Predictions of a model fitted to DFT:

[ML-r²SCAN with spin–orbit coupling] C10H15Cl in P-1, no. 2: valence spin splitting = 0.00 meV
[ML-r²SCAN with spin–orbit coupling] Sr3AlP3 in Pnma: valence spin splitting = 0.00 meV